Estimated by a model fitted to DFT

a film of NbRu(110) on Ca4Bi2O(001) was studied in ML-estimated r2SCAN+rVV10 (remark: this method failed a lab check: work of separation), where its interfacial work of separation equals 1.57 J/m².